Estimated by a model fitted to DFT

N_i migration in 4H-SiC [P63mc, hexagonal] (q=+3) was studied in ML-predicted HSE06, where its migration barrier equals 1.82 eV.

Sb_i migration in zinc-blende CdTe [F-43m, cubic] (q=0) was studied in ML-estimated r²SCAN, where its migration barrier equals 0.63 eV.